Machine-learning estimates, not calculations

Q: What does ML-estimated HSE06 hybrid DFT give for Al on Hf's site next to Be on Hf's site in HfO2 (Pca21)?
A: The binding energy (positive if they attract) (Al_Hf(0) + Be_Hf(+1) → Al_Hf–Be_Hf(+1)) is 1.37 eV.